ML estimates for possibly hypothetical materials.

Os (0001)–ML PdS2 interface
functional: ML-r2SCAN+rVV10 with HSE06 band edges
remark: this method failed a lab check
electron barrier: 0.80 eV